Estimates, from a fitted model

Columns: ML-estimated elastic stiffness constant C33 [GPa]; ML-estimated volume per atom [Å³ per atom]; ML-estimated linear coefficient of thermal expansion [10⁻⁶ K⁻¹]; ML-estimated coefficient of thermal conductivity [W m⁻¹ K⁻¹]; ML-estimated shear modulus G [GPa]
SrBa₂F₆ (I4/mmm) = 100, 18.6, 20, 3.08, 28
Nb₃Si₂ = 320, 15.8, 8, 24.6, 120
KLiSeO₄ = 56, 15.5, 32, 1.61, 15
ZrN₃ (I4/mcm) = 270, 11.0, 10, 12.4, 80
Ce3Co29Ge4B10 = 310, 10.9, 11, 5.8, 90
B₂CEuIr₂ (I4/mmm) = 320, 12.9, 6.5, 14.1, 80
GeCo₃ = 330, 11.4, 13, 25.4, 67
CoMoClO₄ = 71, 15.6, 14, 2.20, 23